Surrogate-model predictions

Crystal	Space group	System	Theory	Remark	Result
HfO2	Pca21	first-neighbour pair formed by Ta occupying one Hf site and Sc occupying one Hf site	estimated HSE06	shallow levels aren't counted	energy of the +1/0 transition below the conduction band bottom 5.53 eV
4H-SiC	-	one H atom in an interstitial position and interstitial Cr side by side	estimated HSE06	shallow levels aren't counted	E_C − ε(+3/+2) 2.84 eV